Estimates, from a fitted model

Columns: ML-estimated point of fusion [K]; ML-estimated mean atomic volume [Å³]
Ba2Sn: 1337 43.5
Ba4Li4Pd15: 1411 18.51
C18Ag22N4O4: 849 15.54
Rb2HgCl4: 643 32.6
Sr8Sn2SiO14: 2174 14.74
Se2Br (space group #62): 466 29.7
Pb2Se5W: 1061 27.0
La2Sr (space group #194): 1058 43.2
Ca3SiH2 (space group #63): 1287 20.5
Ba3Si3MoF24: 755 13.94
KP3: 770 26.6
Fe2S3: 1193 15.86
Be2Cl3F19: 230 13.90
RhBr3: 730 25.5
EuCdSiS4: 1343 23.4
Na3La2Br9: 814 31.0
Tm(KO)3: 1334 19.75
Sb5Ag2: 663 26.2
GaSc2: 1701 20.9
Ru2CoSb: 1624 14.30
SeF4: 250 15.68
Pd2O: 1404 12.75
KSr2: 705 59.9
Nb4N: 2201 15.21